Values estimated by a neural network for known or invented materials

crystal	symmetry	system	functional	remark	result
AlGeBi3S7	I-4	Ge vacancy	ML-r²SCAN+rVV10 with HSE06 band edges	further charges may be stable	(0/1-) acceptor level above the valence band 0.35 eV
monoclinic O$_{4}$PbRu	P2/c	magnesium atom occupying a ruthenium lattice site, in the growth limit that most favours this defect	ML-r²SCAN with HSE06 band edges	further charges may be stable	energy of defect formation with the Fermi level at the gap centre 1.86 eV